Estimated by a model fitted to DFT

Al-terminated LiAlO2(101) with a Ce(111) overlayer / estimated r²SCAN+rVV10 (remark: this method failed a lab check: a work of adhesion's change between two substrates) / interface separation energy: 2.13 J/m^2
RbHoO2(10-11) (R-3m) on a ZnSe(110) (F-43m) substrate / estimated r²SCAN+rVV10 / work of separation per unit area: 0.76 J/m^2
ZrS(001) (P4/nmm) on a Re(10-10) (P6_3/mmc) substrate / estimated r²SCAN+rVV10 / work of separation per unit area: 2.2 J/m^2
NaHoS2(10-14) (R-3m) on a SiS2(010) (Ibam) substrate / estimated r²SCAN+rVV10 / work of separation per unit area: 0.26 J/m^2